A fitted model's guesses for real and hypothetical materials (not simulated directly):

Task: estimate the ML model of a dielectric-dependent hybrid with spin–orbit coupling result for the interface of β-Ga1.25Al0.75O3 with β-AlGaO3 (substrate: β-Al0.75In0.5Ga0.75O3(−201)) (remark: this method failed a lab check).
Answer: electron barrier from β-Al0.75Ga1.25O3 into β-AlGaO3 0.25 eV

Q: What does an ML model of a dielectric-dependent hybrid with spin–orbit coupling give for the interface of β-Ga1.25Al0.75O3 with β-AlGaO3 (substrate: β-Al0.5In0.25Ga1.25O3(001)) (remark: this method failed a lab check)?
A: The electron barrier from β-Al0.75Ga1.25O3 into β-AlGaO3 is 0.26 eV.

Task: estimate the ML model of a dielectric-dependent hybrid with spin–orbit coupling result for the interface of β-AlGa0.75In0.25O3 with β-AlGaO3 (substrate: β-Al0.5Ga1.5O3(001)) (remark: this method failed a lab check).
Answer: electron barrier from β-AlIn0.25Ga0.75O3 into β-AlGaO3 0.41 eV

Task: estimate the ML model of a dielectric-dependent hybrid with spin–orbit coupling result for CaSn0.5Ge0.5O3/LaAl0.5Ga0.5O3 on Sr0.5Ca0.5HfO3(001) (remark: this method failed a lab check).
Answer: electron barrier from CaSn0.5Ge0.5O3 into LaAl0.5Ga0.5O3 1.84 eV

Task: estimate the ML model of a dielectric-dependent hybrid with spin–orbit coupling result for BaZrO3/Ca0.5Pb0.5SnO3 on PrScO3(001) (remark: this method failed a lab check).
Answer: electron barrier from BaZrO3 into Ca0.5Pb0.5SnO3 -0.91 eV

Q: What does an ML model of a dielectric-dependent hybrid with spin–orbit coupling give for the interface of Sr0.5Pb0.5Zr0.75Ti0.25O3 with LaScO3 (substrate: SrSnO3(001)) (remark: this method failed a lab check)?
A: The electron barrier from Sr0.5Pb0.5Zr0.75Ti0.25O3 into LaScO3 is 1.80 eV.

Q: What does an ML model of a dielectric-dependent hybrid with spin–orbit coupling give for the interface of KNbO3 with BiSc0.75Al0.25O3 (substrate: PbTiO3(001)) (remark: this method failed a lab check)?
A: The electron barrier from KNbO3 into BiAl0.25Sc0.75O3 is 1.35 eV.

Task: estimate the ML model of a dielectric-dependent hybrid with spin–orbit coupling result for the interface of KTaO3 with KSb0.5Ta0.5O3 (substrate: SrTiO3(001)) (remark: this method failed a lab check).
Answer: electron barrier from KTaO3 into KTa0.5Sb0.5O3 1.26 eV

Q: What does an ML model of a dielectric-dependent hybrid with spin–orbit coupling give for the interface of Ca0.5Sr0.5TiO3 with LaScO3 (substrate: LaScO3(001)) (remark: this method failed a lab check)?
A: The electron barrier from Sr0.5Ca0.5TiO3 into LaScO3 is 2.45 eV.

Q: What does an ML model of a dielectric-dependent hybrid with spin–orbit coupling give for Ba0.5Pb0.5Hf0.25Ti0.75O3/PbHfO3 on GdScO3(001) (remark: this method failed a lab check)?
A: The electron barrier from Ba0.5Pb0.5Hf0.25Ti0.75O3 into PbHfO3 is 0.66 eV.

Q: What does an ML model of a dielectric-dependent hybrid with spin–orbit coupling give for the interface of SrSnO3 with CaHfO3 (substrate: CaTiO3(001)) (remark: this method failed a lab check)?
A: The electron barrier from SrSnO3 into CaHfO3 is 2.30 eV.

Q: What does an ML model of a dielectric-dependent hybrid with spin–orbit coupling give for the interface of LaLu0.25Al0.75O3 with AgTaO3 (substrate: SrTiO3(001)) (remark: this method failed a lab check)?
A: The electron barrier from LaAl0.75Lu0.25O3 into AgTaO3 is -2.45 eV.